Neural-network predictions for possibly hypothetical materials (not calculations).

## InAs [F-43m], O on As's site
ML-DFT-HSE06 results
remark: further charges may be stable
transition level ε(0/+1) measured from the VBM: 0.4 eV